We used a machine-learned model to estimate what the named method would give for every value below; these are not calculations or measurements. Some random noise has been added.

The ML-r2SCAN functional places the segregation energy (negative when the best interface site is more stable than a site inside the semiconductor) for the W interstitial at the TaPt2/Si(001) interface (remark: an idealized interface) at -2.0 eV.
According to ML-r2SCAN, the work of adhesion (energy per area to part the interface into relaxed surfaces, leaving the impurity where the energy is lower) for Pb(111) on V-ended V2AlC(0001) (211 MAX structure) with 10.7 N atoms per square nanometre between them (remark: not checked against measurements) equals 0.9 J/m².
For one Ta atom in place of a host Ga atom directly beside Co substituting for Ga in zinc-blende GaSb, the ML-HSE06 binding energy (energy released when two neutral defects form a neutral pair) is 0.8 eV.
When H at an interstitial site with Y substituting for Ge as its nearest neighbour in SiGe, ordered as zinc blende (the real alloy is random) is treated with ML-HSE06, the binding energy (separated minus paired, all defects neutral) is 2.60 eV.
In the ML-HSE06 description of the first-neighbour pair formed by an extra O atom between lattice sites and a single Sc atom replacing Sn in SnO (P4/nmm), the defect binding energy (pair and separate parts all uncharged, positive means bound) is 1.1 eV.
The ML-HSE06 result for the binding energy (drop in energy from two distant neutral defects to one neutral pair) of SiGe (F-43m) containing substitutional P on the Ge site and a single N atom replacing Ge as nearest neighbours is 0.94 eV.
Applied to interstitial Al at the interface that Si(110) forms with Gd3Si5 (remark: an idealized interface), ML-r2SCAN gives the best-site segregation energy (interface minus semiconductor interior) as -2.8 eV.
The segregation energy (energy change on moving the dopant from inside the semiconductor to its most stable interface site) for a single In atom replacing Si at the buried interface of Mo-covered SiGe(001) (remark: an idealized interface), according to ML-r2SCAN, is about -1.3 eV.
Q: What is the ML-HSE06 association energy (energy released on pairing, with all species neutral) for a defect pair in rutile GeO2 with the B-on-Ge substitution next to an extra Na atom between lattice sites? A: 5.3 eV.
We report the ML-HSE06 total binding energy for a vacancy with two S and one Ga on neighbouring lattice sites in Si (remark: all defects neutral) as 7.2 eV.
The ML-r2SCAN functional places the minimum segregation energy (interface minus semiconductor interior, at the most favourable site) for the Fe_i defect at the interface of Ni3Ge on SiGe(001) (remark: an idealized interface) at -2.1 eV.
Density functional theory with ML-r2SCAN puts the energy of segregation (dopant at the optimal interface site minus dopant in the semiconductor) for an interface between WGe2 (MoSi2 type) and Ge(111) containing an extra Mn atom between lattice sites (remark: an idealized interface) at -2.2 eV.
Entry for Sb at a site normally held by Si at an interface site in the Yb (fcc)/SiGe(001) stack (remark: an idealized interface): ML-r2SCAN interfacial segregation energy = about -1.76 eV.
